## Sr3Ni4Ga4 (I-43m)
ML-r2SCAN meta-GGA results
interconnect figure of merit ρλ: 25 ×10⁻¹⁶ Ω m²

## Y2Ir4Si3Sb (P-4m2)
ML-r2SCAN meta-GGA results
stiffness matrix element C66: 81 GPa